Estimates from a network trained on simulations (not simulated directly):

[ML-DFT-HSE06] cobalt(III) phosphate (CoPO4) in P21/c, No. 14: birefringence = 0.10